Machine-learning estimates, not calculations

At the estimated r²SCAN+rVV10 level, antifluorite Mg2Si(110) with a hexagonal Nb2GaC(10-10) overlayer (remark: this method failed a lab check: work of separation) shows a work of separation of 1.72 J/m^2.

At the estimated r²SCAN+rVV10 level, stannite Ag2ZnSnS4(001) with an oP10-CrB4(101) overlayer (remark: this method failed a lab check: work of separation) shows a work of separation of 1.04 J/m^2.

At the estimated r²SCAN+rVV10 level, P63/mmc Ta2AlC(0001) on Pm-3m TiIr3(110) shows a work of separation of 6.53 J/m^2.

According to estimated r²SCAN+rVV10, hexagonal BaAgP(0001) with a hexagonal Hf5Si3(0001) overlayer (remark: this method failed a lab check: work of separation) has a work of separation of 2.18 J/m^2.

According to estimated r²SCAN+rVV10, tetragonal NbAs(101) with an orthorhombic Zr2Se(010) overlayer has a work of separation of 3.34 J/m^2.

According to estimated r²SCAN+rVV10, I4/mmm MoSi2(001) on C2/m As2Te3(001) (remark: this method failed a lab check: work of separation) has a work of separation of 1.19 J/m^2.

According to estimated r²SCAN+rVV10, rock-salt TmN(100) with a tetragonal NbP(001) overlayer (remark: this method failed a lab check: work of separation) has a work of separation of 4.57 J/m^2.

According to estimated r²SCAN+rVV10, P42/mnm MoO2(101) on Fm-3m CaF2(111) (remark: this method failed a lab check: work of separation) has a work of separation of 1.09 J/m^2.

According to estimated r²SCAN+rVV10, scheelite-type HfGeO4(001) with an orthorhombic CaAg(010) overlayer (remark: this method failed a lab check: work of separation) has a work of separation of 1.9 J/m^2.

According to estimated r²SCAN+rVV10, α-Cr2O3(01-12) with a monoclinic Nb2Se(100) overlayer (remark: this method failed a lab check: work of separation) has a work of separation of 1.74 J/m^2.

According to estimated r²SCAN+rVV10, Fddd TiSi2(001) on P63/mmc Tm(0001) has a work of separation of 3.17 J/m^2.

According to estimated r²SCAN+rVV10, hexagonal Zr(0001) with a B2 HoRh(110) overlayer has a work of separation of 3.23 J/m^2.

According to estimated r²SCAN+rVV10, orthorhombic YAlO3(110) with a cubic YB12(111) overlayer (remark: this method failed a lab check: work of separation) has a work of separation of 1.52 J/m^2.

According to estimated r²SCAN+rVV10, tetragonal Mo2B(001) with a cubic HoTl(110) overlayer has a work of separation of 3.3 J/m^2.

At the estimated r²SCAN+rVV10 level, F-43m InP(110) on P-3m1 Mg3Nb6O11(01-12) shows a work of separation of 1.38 J/m^2.

According to estimated r²SCAN+rVV10, orthorhombic Co2Si(100) with a fcc Pt(111) overlayer has a work of separation of 4.32 J/m^2.